PtGe2Hf8 (space group C2/m) | ML-r²SCAN | width of hyperbolic range: 0.00 eV
Ba9Ga8C48 (space group P-6m2) | ML-r²SCAN | width of hyperbolic range: 0.31 eV
MgHfSn2 (space group R-3m) | ML-r²SCAN | width of hyperbolic range: 0.05 eV
Pt$_5$Hf$_4$In (space group P4/mmm) | ML-r²SCAN | width of hyperbolic range: 0.00 eV
La$_2$Al$_6$CuPd$_3$ (space group Cmcm) | ML-r²SCAN | width of hyperbolic range: 0.00 eV
Sc3TeSe (space group P21/m) | ML-r²SCAN | width of hyperbolic range: 0.00 eV
La$_2$BrSn$_7$ (space group P$\bar{4}$m2) | ML-r²SCAN | width of hyperbolic range: 0.00 eV
Ba$_3$Mg$_3$Ge$_8$ (space group Immm) | ML-r²SCAN | width of hyperbolic range: 0.00 eV
LaHg$_2$Ag$_2$ (space group I4/mmm) | ML-r²SCAN | width of hyperbolic range: 0.00 eV
Y$_3$ZrCu$_2$Si$_2$ (space group Pmm2) | ML-r²SCAN | width of hyperbolic range: 0.00 eV
Al$_3$CuNi$_6$Pd$_8$ (space group R$\bar{3}$m) | ML-r²SCAN | width of hyperbolic range: 0.00 eV
AgMnS$_2$ (space group P6$_3$/mmc) | ML-r²SCAN | width of hyperbolic range: 0.07 eV